Neural-network predictions for materials that may not exist (not calculations).

ML-HSE06 on a learned potential's paths gives O migration by the vacancy mechanism in KWO(P2O7) in P21/c (charge: -2, path: the easiest) an activation barrier for hopping of 0.8 eV.
ML-r2SCAN on a learned potential's paths gives migration of the O vacancy in orthorhombic rubidium zirconate in Cmcm (ion charge: -2, path: the easiest) an activation barrier for hopping of 0.5 eV.
ML-r2SCAN on a learned potential's paths gives migration of the Si vacancy in triclinic GaZrSi2S7 in P-1 (ion charge: 1, path: the easiest) an activation barrier for hopping of 1.3 eV.
ML-r2SCAN+rVV10 on a learned potential's paths predicts that Al migration by the vacancy mechanism in Al2SbAs in P-4m2 (charge: 3, path: the easiest) has an activation barrier for hopping of 1.4 eV.
ML-r2SCAN on a learned potential's paths gives F interstitial migration in monoclinic Hg3LaC2N4F5 in Cm (ion charge: -1, path: the easiest) an activation barrier for hopping of 0.3 eV.
ML-r2SCAN+rVV10 on a learned potential's paths predicts that As migration by the interstitial mechanism in Sr5Si2As6 in Pbam (path: the easiest) has an activation barrier for hopping of 0.7 eV.
ML-r2SCAN on a learned potential's paths gives migration of the O vacancy in t-zirconium dioxide (ion charge: -2, path: the easiest) an activation barrier for hopping of 0.4 eV.
ML-HSE06 on a learned potential's paths predicts that Se interstitial migration in monoclinic FeNa3Se3 in P21/c (path: the easiest) has an activation barrier for hopping of 0.5 eV.
ML-r2SCAN on a learned potential's paths predicts that C interstitial migration in monoclinic Sc6CSe5 in C2/m (path: the easiest) has an activation barrier for hopping of 1.2 eV.
ML-r2SCAN+U on a learned potential's paths predicts that O migration by the vacancy mechanism in Ti8C4O3 in C2/m (path: the easiest) has an activation barrier for hopping of 3.2 eV.
ML-r2SCAN on a learned potential's paths predicts that migration of the O vacancy in triclinic W3MgY4O12 in P-1 (path: the easiest) has an activation barrier for hopping of 1.1 eV.
ML-r2SCAN on a learned potential's paths gives migration of the O vacancy in orthorhombic gadolinium aluminate in Pnma (ion charge: -2, path: the easiest) an activation barrier for hopping of 0.6 eV.